Zr4PtGa (I422, No. 97)
functional: ML-DFT-r2SCAN
electron-phonon resistivity at 300 K: 115 μΩ cm

AlP/In0.25Ga0.75As on GaAs(001)
functional: ML-HSE06+SOC
remark: this method failed a lab check
conduction band offset of In0.25Ga0.75As with respect to AlP: 0.09 eV

Sc7ZnIr8Au8 (F-43m, No. 216)
functional: ML-DFT-r2SCAN
bulk modulus: 175 GPa

Fm-3m Ir(110)/P-3m1 Mg3Nb6O11(0001) interface
functional: ML-r2SCAN+rVV10 with HSE06 band edges
remark: this method failed a lab check
n-SBH: 0.66 eV

VS2/ML MoS2 junction
functional: ML-r2SCAN+rVV10 with HSE06 band edges
remark: this method failed a lab check
n-SBH: 1.34 eV

Sc2CaS4 (Fd-3m, No. 227), Ca on the S site
functional: ML-DD-RSH-CAM
remark: further charges may be stable
acceptor ionization energy (1-/0): 3.51 eV

BaAl3Zn2As3Se3 (C2, No. 5)
functional: ML-DFT-r2SCAN
average electron effective mass: 0.31 m_0

Fm-3m KBr(110) on top of I-42d AgInS2(110)
functional: ML-r2SCAN+rVV10
remark: this method failed a lab check
W_sep: 0.43 J/m2

K3InSb2 (Ibam, No. 72)
functional: ML-DFT-r2SCAN
estimated band-gap energy: 1.06 eV

In0.3125Ga0.6875As0.125Sb0.875–Ga0.625Al0.375Sb heterointerface, coherently strained to (001)-oriented InAs
functional: ML-HSE06+SOC
remark: this method failed a lab check
conduction band offset of Al0.375Ga0.625Sb with respect to In0.3125Ga0.6875As0.125Sb0.875: 0.57 eV

a-Fe55N21B24
functional: ML-DFT-r2SCAN
remark: a learned potential made the glass
ΔE_form: -0.01 eV per atom

ErAu2 on top of SiGe(001)
functional: ML-r2SCAN with HSE06 band edges
remark: this method failed a lab check; 4f levels left out
n-SBH: 0.41 eV